Estimates, from a fitted model

# ML-estimated bulk modulus [GPa]; ML-estimated formation enthalpy [eV per atom]
cubic Nb0.65Mo1.35 (space group Im-3m, cubic): 241, -0.07
Zr0.9Li0.1H1.96 (space group I4/mmm): 103, -0.56
In2(FeGe)3: 103, -0.04
Al0.67Ga0.33PO4: 34.6, -2.82
IrGe2: 166, -0.29
KAlSiN4: 70, -0.97
SrSbHO3: 40.6, -2.00
C2Nb: 293, -0.34
CeCu4Si (space group P6/mmm): 108, -0.34
Sr3Cr2Ge3O12: 131, -2.59
Ag0.8Na0.2InS2: 59, -0.62
FePd5: 188, -0.11
LiBaSr2F7: 63, -4.02
SrCa3ReH15: 41.4, -0.43
TiNF: 129, -2.43
tetragonal Gd2SrAl1.9Co0.1O7 (space group I4/mmm, tetragonal): 177, -3.57
Gd2Sb: 59, -1.02
K(OsSb3)4: 100, -0.15
Ce4Gd2SeS2O6: 100, -3.47
Rb0.22Mn2Cu0.78O4: 135, -1.78
Ba6(SnO3)5: 153, -2.59
trigonal EuS2As2 (space group P-3m1, trigonal): 35.0, -1.10
Eu11H12S: 35.1, -0.75
Lu0.9Ce0.1VO4: 143, -3.14